# Machine-learning estimates for possibly hypothetical materials

formula, space group, case, functional, remark, result
monoclinic TiSe3, "P2_1/m, monoclinic", P_Se, ML-hybrid DFT (HSE06), further charges may be stable, ε(+/0) − E_v 0.04 eV
glassy As35S19Se29Si17, -, -, ML-r2SCAN+D3, a learned potential made the glass, estimated electronic band gap ignoring tail states 1.95 eV
Nb6C5 deposited on BeTe(001), -, -, ML-DFT (r2SCAN), -, interfacial energy γ 1.35 J/m²
glassy Al0.81Sr0.19O1.405, -, -, ML-DFT (r2SCAN), a learned potential made the glass, low-frequency dielectric constant 9.1
Immm CsO(011) on an I-42m Ag2BaGeS4(001) substrate, -, -, ML-r2SCAN+rVV10, this method failed a lab check, ideal work of separation 0.26 J/m²
Y5Sc5Ag18Rh2, P-3m1, -, ML-DFT (r2SCAN), -, electrical resistivity at 300 K 48 uOhm cm
hexagonal TiGe9RhAu14, "P6_3/mmc, hexagonal", -, ML-DFT (r2SCAN), -, estimated energy band gap 0.00 eV
ML BiOBr on a Ni(111) electrode, -, -, ML-r2SCAN+rVV10 with HSE06 band edges, this method failed a lab check, n-type SBH -0.49 eV